Approximate values from a learned model for known or invented materials (not calculations)

V5Pd12 (space group C2/m), (20-1) surface by ML-r²SCAN => workfunction 4.5 eV